Learned estimates of DFT results

F7NbN8 (Fm-3m), N migration by the vacancy mechanism, path: the easiest by ML-r²SCAN on a learned potential's paths -> migration energy 0.75 eV
SnGa2I8 (C2/m), Ga diffusion via vacancies, ion charge: 2, path: the easiest by ML-HSE06 on a learned potential's paths -> migration energy 0.90 eV
Bi3InNa4Fr2 (Ibam), In_i diffusion, ion charge: 2, path: the easiest by ML-HSE06 on a learned potential's paths -> migration energy 0.43 eV
Be4TeSe3 (P-43m), Be_i diffusion, ion charge: 2, path: the easiest by ML-HSE06 on a learned potential's paths -> migration energy 0.45 eV
SnSr3S (Pm-3m), S diffusion via vacancies, ion charge: -2, path: the easiest by ML-r²SCAN on a learned potential's paths -> migration energy 2.94 eV
AgAlS2 (silver aluminum sulfide) (I-42d), Ag diffusion via vacancies, ion charge: 1, path: the easiest by ML-r²SCAN on a learned potential's paths -> migration energy 0.48 eV
HfC (hafnium carbide) (Fm-3m), C_i diffusion, path: the easiest by ML-r²SCAN on a learned potential's paths -> migration energy 0.64 eV
SnMgYLuO6 (Pc), Sn diffusion via vacancies, ion charge: 3, path: the easiest by ML-HSE06 on a learned potential's paths -> migration energy 2.54 eV
Ru2BaO5 (P-1), Ba diffusion via vacancies, ion charge: 2, path: the easiest by ML-r²SCAN on a learned potential's paths -> migration energy 1.79 eV
GaZn2CuS4 (I-4), Zn diffusion via vacancies, ion charge: 1, path: the easiest by ML-HSE06 on a learned potential's paths -> migration energy 1.12 eV
CaGa3 (P63/mmc), Ga migration by the interstitial mechanism, path: the easiest by ML-r²SCAN on a learned potential's paths -> migration energy 0.11 eV
CoV2Ge (F-43m), vanadium diffusion via vacancies, path: the easiest by ML-r²SCAN on a learned potential's paths -> migration energy 0.90 eV
Cd4ZnSe5 (R3m), Se migration by the interstitial mechanism, path: the easiest by ML-r²SCAN+rVV10 on a learned potential's paths -> migration energy 0.27 eV
BiSbSe3 (P2/m), Se diffusion via vacancies, ion charge: -2, path: the easiest by ML-HSE06 on a learned potential's paths -> migration energy 0.94 eV
AgTeS2O8 (C2/m), Te diffusion via vacancies, ion charge: 2, path: the easiest by ML-r²SCAN on a learned potential's paths -> migration energy 1.27 eV
Be2Ge2AsP3 (C2), Be migration by the vacancy mechanism, charge: 2, path: the easiest by ML-r²SCAN on a learned potential's paths -> migration energy 2.14 eV